Estimated by a model fitted to DFT

According to estimated r²SCAN+rVV10, nickel diantimonide (101) deposited on ruthenium aluminide (100) has a work of separation of 3.6 J/m². At the estimated r²SCAN+rVV10 level, niobium iron antimonide (110) deposited on cesium bromide (110) shows a work of separation of 0.79 J/m². At the estimated r²SCAN+rVV10 level, lanthanum fluorosulfide (001) deposited on sodium lutetium sulfide (0001) shows a work of separation of 0.34 J/m². At the estimated r²SCAN+rVV10 level, sodium chloride (001) covered by aluminum (001) (remark: this method failed a lab check: a work of adhesion's change between two substrates) shows a work of separation of 0.27 J/m². At the estimated r²SCAN+rVV10 level, Cu3Au (100) deposited on Cu2CdGeTe4 (001) (remark: this method failed a lab check: work of separation) shows a work of separation of 1.8 J/m². At the estimated r²SCAN+rVV10 level, niobium digermanide (10-10) deposited on terbium arsenide (100) shows a work of separation of 1.64 J/m². At the estimated r²SCAN+rVV10 level, scandium antimonide (100) deposited on tin monoxide (001) (remark: this method failed a lab check: work of separation) shows a work of separation of 0.39 J/m². According to estimated r²SCAN+rVV10, gallium nitride (10−10) covered by palladium (111) (remark: this method failed its lab check) has a work of separation of 2.37 J/m². At the estimated r²SCAN+rVV10 level, platinum (110) deposited on KPrS2 (0001) (remark: this method failed a lab check: work of separation) shows a work of separation of 0.69 J/m². According to estimated r²SCAN+rVV10, P-3m1 CaO2H2(0001) on Fm-3m LiCl(100) has a work of separation of 0.29 J/m². At the estimated r²SCAN+rVV10 level, tantalum diantimonide (10-1) deposited on ScNi2 (110) shows a work of separation of 2.44 J/m². At the estimated r²SCAN+rVV10 level, hafnium digermanide (001) deposited on ruthenium aluminide (111) shows a work of separation of 4.09 J/m². At the estimated r²SCAN+rVV10 level, Zr3AlN (021) deposited on V3B4 (001) shows a work of separation of 4.59 J/m². According to estimated r²SCAN+rVV10, iridium (100) deposited on La2BiO2 (103) has a work of separation of 2.48 J/m². At the estimated r²SCAN+rVV10 level, Ibam Ba2ZnAs2(010) on Fm-3m MgO(100) shows a work of separation of 0.46 J/m². At the estimated r²SCAN+rVV10 level, V8N (100) deposited on YIr2 (110) shows a work of separation of 5.19 J/m². At the estimated r²SCAN+rVV10 level, Pm-3n Mo3Ga(110) on P-31m Ta2N(10-10) shows a work of separation of 5.06 J/m². At the estimated r²SCAN+rVV10 level, Zr9S2 (001) deposited on tetrapalladium sulfide (001) shows a work of separation of 5.13 J/m². At the estimated r²SCAN+rVV10 level, yttrium orthoaluminate (100) covered by cobalt aluminide (110) (remark: this method failed a lab check: a work of adhesion's change between two substrates) shows a work of separation of 1.5 J/m². At the estimated r²SCAN+rVV10 level, calcium orthostannate (010) deposited on ruthenium monosilicide (100) shows a work of separation of 1.76 J/m². According to estimated r²SCAN+rVV10, calcium fluoride (110) covered by nickel (111) (remark: this method failed a lab check: a work of adhesion's change between two substrates) has a work of separation of 0.59 J/m². According to estimated r²SCAN+rVV10, P63/mmc Tm(0001) on Fm-3m Li3Sb(111) (remark: this method failed a lab check: work of separation) has a work of separation of 1.27 J/m². According to estimated r²SCAN+rVV10, indium bismuthide (102) deposited on scandium trialuminide (111) has a work of separation of 1.05 J/m². According to estimated r²SCAN+rVV10, I-4 Zr3Te(101) on Cmcm LaRh(010) has a work of separation of 1.84 J/m².